Rb2NbBr2Cl4 (I4/mmm, No. 139) | ML-r2SCAN+rVV10 shifted to the HSE06 gap | energy at which direct absorption first reaches 1 per micrometre 1.65 eV
RbSr2YBr8 (P2/m, No. 10) | ML-r2SCAN+rVV10 shifted to the HSE06 gap | energy at which direct absorption first reaches 1 per micrometre 5.43 eV
CsPuS2 (R-3m, No. 166) | ML-r2SCAN+rVV10 shifted to the HSE06 gap | energy at which direct absorption first reaches 1 per micrometre 2.33 eV
Mg2As2S7 (C2/m, No. 12) | ML-r2SCAN shifted to the HSE06 gap | energy at which direct absorption first reaches 1 per micrometre 2.62 eV
Rb2K3NaCl6 (C2/m, No. 12) | ML-r2SCAN+rVV10 shifted to the HSE06 gap | energy at which direct absorption first reaches 1 per micrometre 6.45 eV
As3AlSe6 (Cmc21) | ML-r2SCAN shifted to the HSE06 gap + SOC | energy at which direct absorption first reaches 1 per micrometre 1.68 eV
Ba2PdH6 (Cmce) | ML-r2SCAN shifted to the HSE06 gap | energy at which direct absorption first reaches 1 per micrometre 2.51 eV
CsK3Tl2Co2F12 (P2_1/m, No. 11) | ML-r2SCAN shifted to the HSE06 gap | energy at which direct absorption first reaches 1 per micrometre 3.26 eV
AcAl(BO3)2 (R-3) | ML-r2SCAN+U shifted to the HSE06 gap | energy at which direct absorption first reaches 1 per micrometre 7.39 eV
SrMnVW3O13 (P2_1, No. 4) | ML-r2SCAN+U shifted to the HSE06 gap | energy at which direct absorption first reaches 1 per micrometre 2.03 eV
SrCa4V2Sn2O14 (P2_12_12_1, No. 19) | ML-r2SCAN shifted to the HSE06 gap | energy at which direct absorption first reaches 1 per micrometre 3.98 eV
CsLiMnSe2 (I-4m2, No. 119) | ML-r2SCAN shifted to the HSE06 gap | energy at which direct absorption first reaches 1 per micrometre 3.57 eV
RbKGeBr4 (P2_1/m, No. 11) | ML-r2SCAN+U+rVV10 shifted to the HSE06 gap | energy at which direct absorption first reaches 1 per micrometre 4.06 eV
Mg8AlCu2AuS12 (C2/c, No. 15) | ML-r2SCAN shifted to the HSE06 gap | energy at which direct absorption first reaches 1 per micrometre 2.75 eV
C15H15NS2 (P-1, No. 2) | ML-r2SCAN+rVV10 shifted to the HSE06 gap | energy at which direct absorption first reaches 1 per micrometre 3.09 eV
CuCa14ZnS16 (Pmmm, No. 47) | ML-r2SCAN shifted to the HSE06 gap | energy at which direct absorption first reaches 1 per micrometre 1.47 eV
ZnSiP (C2/m) | ML-r2SCAN shifted to the HSE06 gap | energy at which direct absorption first reaches 1 per micrometre 1.55 eV
Na6ZrRuAu4I24 (P6_3/mmc, No. 194) | ML-r2SCAN+rVV10 shifted to the HSE06 gap | energy at which direct absorption first reaches 1 per micrometre 1.41 eV
Ag2PtBr6 (R3c, No. 161) | ML-r2SCAN+rVV10 shifted to the HSE06 gap | energy at which direct absorption first reaches 1 per micrometre 2.11 eV
PuOF (P4/nmm, No. 129) | ML-r2SCAN shifted to the HSE06 gap | energy at which direct absorption first reaches 1 per micrometre 2.95 eV
Ba2BiSbO6 (P6_3/mmc, No. 194) | ML-r2SCAN shifted to the HSE06 gap | energy at which direct absorption first reaches 1 per micrometre 3.77 eV
LiAcTh2N4 (Cmcm, No. 63) | ML-r2SCAN shifted to the HSE06 gap | energy at which direct absorption first reaches 1 per micrometre 2.35 eV
NaSr2IO6 (R3, No. 146) | ML-r2SCAN shifted to the HSE06 gap | energy at which direct absorption first reaches 1 per micrometre 5.24 eV
Ca3Ag2Sc2O5S2 (I4/mmm, No. 139) | ML-r2SCAN shifted to the HSE06 gap | energy at which direct absorption first reaches 1 per micrometre 2.83 eV
SOF2 (P2_1/c, No. 14) | ML-r2SCAN+rVV10 shifted to the HSE06 gap | energy at which direct absorption first reaches 1 per micrometre 6.95 eV
Cs2KCu3F12 (P-1, No. 2) | ML-r2SCAN+U shifted to the HSE06 gap | energy at which direct absorption first reaches 1 per micrometre 3.21 eV
C2H10As2N2O4 (C2/c, No. 15) | ML-r2SCAN+rVV10 shifted to the HSE06 gap | energy at which direct absorption first reaches 1 per micrometre 5.13 eV
KBi(SO4)2 (R-3, No. 148) | ML-r2SCAN shifted to the HSE06 gap | energy at which direct absorption first reaches 1 per micrometre 5.88 eV
BaPtSO6 (P312, No. 149) | ML-r2SCAN shifted to the HSE06 gap | energy at which direct absorption first reaches 1 per micrometre 4.06 eV
Na3LaAc2Te6 (C2/m, No. 12) | ML-r2SCAN+rVV10 shifted to the HSE06 gap | energy at which direct absorption first reaches 1 per micrometre 2.84 eV
C11H17Br2InN4OCr (P-1, No. 2) | ML-r2SCAN+rVV10 shifted to the HSE06 gap | energy at which direct absorption first reaches 1 per micrometre 3.21 eV
N15H14O7 (P4_2/nmc, No. 137) | ML-r2SCAN+rVV10 shifted to the HSE06 gap | energy at which direct absorption first reaches 1 per micrometre 2.48 eV